Task: estimate the ML-r2SCAN+rVV10 result for HfK₄Te₄ in P-1 (evaluated at temperature T = 300 K).
Answer: κ_lat without phonon-isotope scattering 0.39 W m-1 K-1